Output of a DFT surrogate for materials that may not exist.

ML-r²SCAN predicts that HfScGa2Ru4 (Im-3m) has a daylight transmission at 10 nm thickness of 30.5 %.
ML-r²SCAN gives orthorhombic SnZn3Sc2 (Fmmm, No. 69) a daylight transmission at 10 nm thickness of 29.6 %.
ML-r²SCAN gives Cr3Ir13Pd3Rh7 (P4/mmm) a daylight transmission at 10 nm thickness of 10.6 %.
ML-r²SCAN predicts that tetragonal Sr2MgGe3Ga4 (P-4m2, No. 115) has a daylight transmission at 10 nm thickness of 19.5 %.